Note: every value here is a machine-learned estimate of the named method's result; none was calculated or measured. Some random noise has been added.

When the Ca(111)-on-Ti-terminated Ti2AlC(0001) interface carrying 5.2e14 Cl atoms per square centimetre (remark: not checked against measurements) is treated with surrogate r2SCAN, the relaxed separation work is about 0.9 J m-2.
Q: What is the surrogate r²SCAN+rVV10 work of separation (relaxed, with the impurity staying on whichever surface gives the lower energy) for the Sr(001)/ZrN(110) junction incorporating 8.3 atoms of Si per square nanometre (remark: this method has passed no lab check, and failed one on pairs that react)? A: 2.1 J m-2.
If you need the work of adhesion (energy per area to part the interface into relaxed surfaces, leaving the impurity where the energy is lower) for VC(110) coated with RuAl(110), with 5.5e14 atoms/cm² of S at the boundary (remark: not checked against measurements), surrogate r2SCAN gives 1.18 J m-2.
The entry for an overlayer of Pd(001) on polar orthorhombic hafnia-type HfO2(210) with 11.4 atoms/nm² of B at the buried interface (remark: this method failed a lab check: a work of adhesion's change between two substrates) records the surrogate r²SCAN+rVV10 interfacial work of separation as 1.7 J m-2.
Using surrogate r2SCAN, we find that the work of separation (relaxed, with the impurity staying on whichever surface gives the lower energy) for the Ag(111)/B-terminated TiB2(0001) boundary decorated with H at a coverage of 1 ML (remark: not checked against measurements) is 0.2 J m-2.
The short answer is that the surrogate r²SCAN+rVV10 relaxed separation work for Zn(0001) on Ti-terminated Ti2AlC(0001) with an amount of O equivalent to 0.44 ML where the two meet (remark: this method has passed no lab check, and failed one on pairs that react) is 1.13 J m-2.
The surrogate r²SCAN+rVV10 functional places the relaxed work of adhesion for the Co(0001)/Ta-terminated tungsten carbide-type TaN(10-11) boundary decorated with an amount of S equivalent to 3/4 ML (remark: this method has passed no lab check, and failed one on pairs that react) at about 2.2 J m-2.
Here the relaxed work of adhesion for Ag(111) on Nb2O5(111) with 3.0 atoms of P per square nanometre where the two meet (remark: this method failed a lab check: a work of adhesion's change between two substrates) is given by surrogate r²SCAN+rVV10 as 0.5 J m-2.
Based on surrogate r2SCAN, the film-substrate work of separation (including relaxation, with the impurity remaining on the surface where it is more stable) for an overlayer of CuPd(110) on bixbyite-type In2O3(110) with C at 2.8 atoms per nm² at the buried interface (remark: not checked against measurements) is estimated at 1.4 J m-2.
As for B-terminated TaB2(0001) coated with Pb(111), with 1.29 ML of C at the boundary (remark: this method has passed no lab check, and failed one on pairs that react), the work of separation (relaxed separated slabs minus the joined interface, per unit area, with the impurity on its preferred side) with surrogate r²SCAN+rVV10 comes out at about 0.4 J m-2.
We report the surrogate r²SCAN+rVV10 relaxed separation work for Ni(001) on β-gallia-type Ga2O3(010) with a sheet density of 1.2e15 N atoms per cm² where the two meet (remark: this method failed a lab check: a work of adhesion's change between two substrates) as 0.44 J m-2.
In this work, the work of adhesion (energy per area to part the interface into relaxed surfaces, leaving the impurity where the energy is lower) for a layer of NiAl(110) on a substrate of Mo2C(111) with 4.1 B atoms per square nanometre sandwiched between them (remark: this method has passed no lab check, and failed one on pairs that react) at the surrogate r²SCAN+rVV10 level is 3.6 J m-2.
As for the Al3Sc(111)/PtCoO2(01-12) interface after the addition of 9.1e14 atoms/cm² of N (remark: this method has passed no lab check, and failed one on pairs that react), the film-substrate work of separation (including relaxation, with the impurity remaining on the surface where it is more stable) with surrogate r²SCAN+rVV10 comes out at 2.9 J m-2.
Based on surrogate r²SCAN+rVV10, the interfacial work of separation (both surfaces relaxed, impurity retained by the one that binds it more strongly) for Al3Sc(111) on MgF2(110) with C at a dose of 5.9e14 cm^-2 between them (remark: this method failed a lab check: a work of adhesion's change between two substrates) is estimated at about 0.71 J m-2.
